Estimates for ideal, clean interfaces

Task: estimate the ML-estimated r²SCAN+rVV10 result for orthorhombic Fe3C(010) grown on cubic FeCo(110).
Answer: work of separation 4.7 J/m²

Q: What does ML-estimated r²SCAN+rVV10 give for tetragonal MgH2(101) grown on rhombohedral KNdTe2(0001)?
A: The work of separation is 0.2 J/m².

Task: estimate the ML-estimated r²SCAN+rVV10 result for R-3m PdCoO2(0001) on P42/mnm SnO2(101) (remark: this method failed a lab check: work of separation).
Answer: work of separation 3.2 J/m²

Q: What does ML-estimated r²SCAN+rVV10 give for RuAl(110) on TaC(110) (rock salt structure) (remark: this method has passed no lab check, and failed one on pairs that react)?
A: The work of separation is 4.5 J/m².

Q: What does ML-estimated r²SCAN+rVV10 give for P-6m2 WC(11-20) on I4/mmm MoSi2(101)?
A: The work of separation is 3.8 J/m².

Task: estimate the ML-estimated r²SCAN+rVV10 result for cubic Ag(111) grown on cubic Ta(100).
Answer: work of separation 2.9 J/m²

Q: What does ML-estimated r²SCAN+rVV10 give for cubic AcH2(111) grown on tetragonal Cu2S(100) (remark: this method failed a lab check: work of separation)?
A: The work of separation is 2 J/m².

Q: What does ML-estimated r²SCAN+rVV10 give for monoclinic Ni3Sn4(001) grown on cubic CsF(100) (remark: this method failed a lab check: work of separation)?
A: The work of separation is 0.3 J/m².

Task: estimate the ML-estimated r²SCAN+rVV10 result for orthorhombic MgGeN2(010) grown on orthorhombic SrCO3(100).
Answer: work of separation 0.8 J/m²

Q: What does ML-estimated r²SCAN+rVV10 give for cubic SiGe(110) grown on orthorhombic LaFeO3(100)?
A: The work of separation is 2.1 J/m².

Q: What does ML-estimated r²SCAN+rVV10 give for orthorhombic InI(010) grown on rhombohedral Ga2O3(10-11)?
A: The work of separation is 0.7 J/m².

Task: estimate the ML-estimated r²SCAN+rVV10 result for trigonal Co2AlSi2(0001) grown on rhombohedral NaYS2(0001) (remark: this method failed a lab check: work of separation).
Answer: work of separation 0.6 J/m²

Q: What does ML-estimated r²SCAN+rVV10 give for orthorhombic TaNi3(010) grown on orthorhombic ZrGe(110)?
A: The work of separation is 3.7 J/m².

Q: What does ML-estimated r²SCAN+rVV10 give for rhombohedral PtTe(0001) grown on hexagonal Ti2GaC(0001)?
A: The work of separation is 2.8 J/m².

Q: What does ML-estimated r²SCAN+rVV10 give for cubic Cu3Au(110) grown on cubic Sr3SnO(100)?
A: The work of separation is 2.1 J/m².

Task: estimate the ML-estimated r²SCAN+rVV10 result for P63/mmc K3Bi(10-10) on P63/mmc MoS2(0001).
Answer: work of separation 0.4 J/m²

Q: What does ML-estimated r²SCAN+rVV10 give for I4/mcm Ta2Si(112) on Fm-3m Au(111)?
A: The work of separation is 3.3 J/m².

Task: estimate the ML-estimated r²SCAN+rVV10 result for Ama2 Sr2SnS4(100) on R-3m GeSb2Te4(0001).
Answer: work of separation 0.3 J/m²

Q: What does ML-estimated r²SCAN+rVV10 give for Pm-3n V3Sb(100) on Fm-3m RbF(100) (remark: this method failed a lab check: work of separation)?
A: The work of separation is 0.8 J/m².

Task: estimate the ML-estimated r²SCAN+rVV10 result for Nb(110) in contact with CaWO4(001) (remark: this method failed a lab check: a work of adhesion's change between two substrates).
Answer: work of separation 1.6 J/m²

Q: What does ML-estimated r²SCAN+rVV10 give for cubic Ag(100) grown on orthorhombic LaOS(201) (remark: this method failed a lab check: work of separation)?
A: The work of separation is 0.8 J/m².

Q: What does ML-estimated r²SCAN+rVV10 give for cubic Ir(110) grown on orthorhombic W2C(101)?
A: The work of separation is 5.9 J/m².

Q: What does ML-estimated r²SCAN+rVV10 give for P63/mmc Zn(0001) on I4/mcm TlInSe2(100) (remark: this method failed a lab check: work of separation)?
A: The work of separation is 0.4 J/m².

Task: estimate the ML-estimated r²SCAN+rVV10 result for tetragonal Ba3SiO5(001) grown on cubic Cs2ZrCl6(100).
Answer: work of separation 0.4 J/m²

Q: What does ML-estimated r²SCAN+rVV10 give for cubic Ag(111) grown on cubic YIr2(100)?
A: The work of separation is 2.5 J/m².

Task: estimate the ML-estimated r²SCAN+rVV10 result for trigonal AlAsO4(10-12) grown on rhombohedral TeO3(01-12).
Answer: work of separation 1.8 J/m²

Q: What does ML-estimated r²SCAN+rVV10 give for P42/mnm CrO2(110) on Pbcn W2C(010)?
A: The work of separation is 3 J/m².

Q: What does ML-estimated r²SCAN+rVV10 give for cubic RbAu(100) grown on cubic KTaO3(100)?
A: The work of separation is 0.9 J/m².

Task: estimate the ML-estimated r²SCAN+rVV10 result for monoclinic InTaO4(010) grown on monoclinic V2O5(001).
Answer: work of separation 0.2 J/m²

Q: What does ML-estimated r²SCAN+rVV10 give for Pm-3m Cu3Au(111) on P-3m1 MgI2(0001) (remark: this method failed a lab check: work of separation)?
A: The work of separation is 0.4 J/m².

Task: estimate the ML-estimated r²SCAN+rVV10 result for cubic BaMoO3(100) grown on tetragonal BaZrN2(001) (remark: this method failed a lab check: work of separation).
Answer: work of separation 3.4 J/m²

Q: What does ML-estimated r²SCAN+rVV10 give for cubic FeNi3(100) grown on TiSi2(010) [Cmcm]?
A: The work of separation is 6.1 J/m².